Estimates, from a fitted model

For each compound: ML-estimated bulk modulus B [gigapascals]; ML-estimated shear modulus [GPa]; ML-estimated Debye temperature [K]; ML-estimated formation enthalpy [eV/atom]
Ti3MnCN, 201, 121, 595, -1.0
AlSnFe2 (P63/mmc), 125, 72, 408, -0.13
LaPd3P (Pm-3m), 115, 38.4, 225, -1.0
HFeS2, 39.6, 16.3, 281, -0.41
GeS0.01Se0.99 (Fm-3m), 52, 33.4, 262, -0.27
Zn0.97Be0.03Te, 51, 24.1, 228, -0.59
RbCuF3 (P6522), 45.6, 25.0, 296, -2.4
CeP2Pt2, 134, 61, 260, -1.1
Mn(ClO3)2, 15.0, 10.5, 242, -0.40
CrFeCu0.06Ni0.94, 161, 75, 452, 0.00
RbSrHgF5, 45.8, 15.3, 209, -2.9
Fe0.81Ni0.19, 141, 66, 416, 0.00
CeTl6Se5O20, 36.9, 14.6, 200, -1.2
ZrI, 40.2, 21.7, 194, -0.9
Mg(NF3)2I2, 12.3, 7.2, 169, -1.3
VCoO4, 85, 58, 515, -1.9
Pr0.7H0.3, 39.5, 19.5, 196, -0.37
K2Sr(CO3)2 (R-3m), 41.1, 18.9, 328, -2.2
BaF3Na, 55, 30.8, 352, -3.7
Ca4In6O13, 147, 62, 437, -2.4
Y3Zr2Cl17, 14.2, 8.7, 191, -2.3
Nb2AlB, 182, 122, 550, -0.58
Cu0.1Mg0.9CO3, 107, 58, 648, -2.2
Tb4Mg3O10, 155, 80, 473, -3.5
YbBi(AsO4)2 (I-4m2), 108, 48.0, 364, -2.1
BaReF9, 24.7, 13.5, 212, -2.7
Dy2BaAl2O7, 162, 96, 515, -3.7
NdRh3Si, 154, 58, 307, -0.9
Fe2.9Cu0.1Si, 168, 80, 479, -0.22
NaAg3(RhO3)2, 110, 28.3, 263, -0.74
Cs9BeV3Se13, 15.9, 6.8, 129, -1.2
CsV2HO6, 27.1, 14.4, 261, -2.2